formula, space group, functional, visible light transmission (VLT) through a 10 nm film [%]
YFe₅Si₂, #71, ML-r2SCAN, 24.4
La2Ag3ZnIn4, P-4m2, ML-r2SCAN, 31.3
ScTaBe₂ZnCu₅, #166, ML-r2SCAN, 32.3
Sc₂SbS, #160, ML-r2SCAN, 31.1
Mg₂IrC₂, #164, ML-r2SCAN, 47.7
ScIrLa, #62, ML-r2SCAN, 31.7
Bi₃Cu₄Sb₄O₂, #139, ML-r2SCAN, 20.0
Ca₂Pt₃CuSi₄, #115, ML-r2SCAN, 39.6
Sr8Zn6SiNi3Pt2, I4/mmm, ML-r2SCAN, 36.0
thorium digermanide, #164, ML-r2SCAN, 22.5
HfMgAg₄Pt, #139, ML-r2SCAN, 25.0
Al₄GaAsTe₂, #10, ML-r2SCAN, 40.3
Sc3Al16ZnIr4, P42/mnm, ML-r2SCAN, 18.6
Sr₅Ag₂Sn, #140, ML-r2SCAN, 40.3
La₆Ag₁₄Sn₂Bi₂Ru, #148, ML-r²SCAN+rVV10, 25.6
YSc₂Zn₆, #191, ML-r2SCAN, 40.7